Surrogate-model predictions for known or invented materials (not simulated directly).

a-SrO–SiO2–Sc2O3–Al2O3 (55.9 mol% SrO, 32.4 mol% SiO2, 7.8 mol% Sc2O3, 3.9 mol% Al2O3) by ML-r2SCAN meta-GGA (remark: a learned potential made the glass) -> energy of formation -3.26 eV atom⁻¹
NdZn3Hf3F21 (P4212) by ML-PBE0 (remark: without LO-TO splitting) -> highest phonon wavenumber at q = 0 (without LO–TO splitting) 654 cm-1
Hf3OH4 (R-3m) by ML-DFT (PBEsol) -> predicted band gap 0.00 eV
NaPtO3 (R-3), neutral missing O atom, oxygen-rich environment by ML-r2SCAN meta-GGA -> formation energy 1.57 eV